A fitted model's guesses for real and hypothetical materials (not calculations).

1. Sr3AsP2 in P-62m, Sr and P on each other's sites, charge: 0: ML-r²SCAN defect formation energy E_form of a closely spaced antisite pair 5.28 eV
2. Cu₈Ga₇SiO₁₆ in C2/m, monoclinic, interchange of one Ga atom and one Cu atom, charge: 0: ML-r²SCAN defect formation energy E_form of a closely spaced antisite pair 1.93 eV